Estimates, from a fitted model

Columns: ML-estimated band gap [electron volts]; ML-estimated melting temperature [K]
AsSeBr is 2.0 516
Ag$_{0.048}$Cu$_{0.272}$Bi$_{2}$Se$_{3}$ is 0.67 935
Sr$_{0.25}$Ca$_{0.75}$O is 6.2 2719
FePSe is 0.29 1409
PdC$_{2}$O$_{6}$ [P2$_{1}$/c] is 2.0 715
ScP$_{2}$H$_{4}$NO$_{7}$ is 6.0 827
Cu$_{1.1}$Fe$_{0.0249}$Pt$_{0.8051}$Pd$_{0.14}$Sb$_{0.97}$S$_{2.96}$ is 1.0 957
Ag$_{2}$CdGeSe$_{4}$ is 1.4 1073
GaSr$_{2}$VO$_{6}$ is 2.5 1769
Cu$_{3}$Na$_{2}$O$_{4}$ is 1.7 1199
CdCu$_{1.92}$Ag$_{0.08}$GeS$_{4}$ is 2.0 1229
Tl$_{0.7}$Ba$_{0.3}$S is 1.8 979
MnTi$_{6}$La$_{6}$Se$_{7}$O$_{18}$ is 1.3 1635
Sr0.96Ca0.04Se is 3.9 2217
Sr$_{0.2}$Ca$_{0.8}$F$_{2}$ is 10.9 1532
AgOS$_{0.95}$Se$_{0.05}$NI$_{0.01}$ is 2.9 561
AgLa$_{0.8}$Dy$_{0.2}$SnS$_{4}$ is 1.7 1255
NdFeAs$_{0.53}$P$_{0.47}$O is 0.35 1823
Si$_{0.05}$Ge$_{0.95}$Pb$_{1.75}$Cu$_{0.5}$S$_{4}$ is 1.6 1041
Zn$_{6}$MnO$_{8}$ is 2.4 1590
Mn3Si2MoO10 is 2.8 1445
CaBiIO2 is 3.2 1325
Sb$_{5}$I$_{0.8}$F$_{0.2}$O$_{7}$ is 2.8 972
ordered MnGeSb$_{1.5}$P$_{0.5}$ is 0.54 851